None of the values below was calculated or measured; each is a machine-learned estimate of what the named method would yield. Some random noise has been added.

In surrogate r2SCAN+rVV10, the interfacial work of separation (both surfaces relaxed, impurity retained by the one that binds it more strongly) associated with an overlayer of TiAl(101) on PtCoO2(01-12) (delafossite structure) with 0.60 ML of Si at the buried interface (remark: this method has passed no lab check, and failed one on pairs that react) is 2.8 J m⁻².
Next is Mo(110) on Ta3N5(110) (pseudobrookite structure) with 2.7e14 Zr atoms per square centimetre trapped beneath the film (remark: not checked against measurements), where surrogate r2SCAN meta-GGA puts the relaxed work of separation (impurity left on the energetically preferred surface) at 2.1 J m⁻².
As for MgWO4(010) (wolframite structure) coated with Ir(111), with 2.9 S atoms per square nanometre at the boundary (remark: not checked against measurements), the separation energy per unit area (after relaxation, impurity kept on the side that minimizes the energy) with surrogate r2SCAN meta-GGA comes out at 0.1 J m⁻².
For an overlayer of In(101) on Sr-terminated SrVO3(001) (cubic perovskite structure) with Mn impurities at 2.7e14 cm⁻² at the buried interface (remark: this method has passed no lab check, and failed one on pairs that react), the work of separation at the surrogate r2SCAN+rVV10 level of theory is about 0.7 J m⁻².
Within surrogate r2SCAN meta-GGA, the separation energy per unit area (after relaxation, impurity kept on the side that minimizes the energy) for Si3N4(10-10) (β-silicon nitride structure) coated with Al(111), with 6.8e14 Mn atoms per square centimetre at the boundary (remark: not checked against measurements) comes to 2.3 J m⁻².
The surrogate r2SCAN+rVV10 result for the relaxed separation energy per unit area of a layer of Cd(0001) on a substrate of ZrO2(101) (tetragonal zirconia structure) with Cl impurities at 1.2e15 cm⁻² sandwiched between them (remark: this method failed a lab check: a work of adhesion's change between two substrates) is about 0.3 J m⁻².
Property: interfacial work of separation; system: HfSi2(111) (C49 structure) coated with Al(001), with an amount of H equivalent to 0.40 ML at the boundary (remark: this method has passed no lab check, and failed one on pairs that react); surrogate r2SCAN+rVV10 value: about 1.3 J m⁻².
The surrogate r2SCAN+rVV10 relaxed separation energy per unit area for a layer of Ti(0001) on a substrate of Ga-terminated Ti2GaC(0001) (211 MAX structure) with S at a coverage of 1 ML sandwiched between them (remark: this method has passed no lab check, and failed one on pairs that react) is 1.27 J m⁻².
Based on surrogate r2SCAN meta-GGA, the interfacial work of separation (both surfaces relaxed, impurity retained by the one that binds it more strongly) for an overlayer of Hf(0001) on Hf-terminated HfB2(0001) (aluminium diboride structure) with N at an areal density of 6.7 nm^-2 at the buried interface (remark: not checked against measurements) is estimated at about 4.44 J m⁻².
